{"formula": "amorphous silicon-selenium-sulfur (22 at.% Si, 49 at.% Se and 29 at.% S)", "xc": "an ML model of a learned potential", "mass density [g/cc]": 2.78}
{"formula": "CaLuGeH", "sg": "P3m1, no. 156", "case": "(0001) face", "xc": "ML-r2SCAN+rVV10", "surface energy σ [J/m²]": 0.95}